Neural-network predictions for known or invented materials (not calculations)

[ML-r2SCAN+rVV10] BaMgNa2As2 (space group P-3m1), at 300 K: lattice contribution to thermal conductivity in the isotopically pure limit = 1.79 W/mK
[ML-r2SCAN] BaGe2O4 (space group Cmmm, no. 65), at a temperature of 300 K: lattice contribution to thermal conductivity in the isotopically pure limit = 6.1 W/mK
[ML-r2SCAN] Ge3S (space group I-42m, no. 121), at a temperature of 300 K: lattice contribution to thermal conductivity in the isotopically pure limit = 8.2 W/mK
[ML-r2SCAN] LiLuTi2O6 (space group R3), temperature: 300: κL (avg., isotopically pure, 300 K, r2SCAN-BTE) = 4.3 W/mK
[ML-r2SCAN+rVV10] Cu2MgI4 (space group P-3m1, no. 164): κL (avg., isotopically pure, 300 K, r2SCAN-BTE) = 1.34 W/mK
[ML-r2SCAN] SrGa2As2 (space group P2/m, no. 10), at a temperature of 300 K: lattice contribution to thermal conductivity in the isotopically pure limit = 4.6 W/mK
[ML-r2SCAN+U] K2CrOF5 (space group Cmcm), at 300 K: lattice contribution to thermal conductivity in the isotopically pure limit = 0.71 W/mK
[ML-r2SCAN] InAuN2 (space group Pmc21): κL (avg., isotopically pure, 300 K, r2SCAN-BTE) = 32.0 W/mK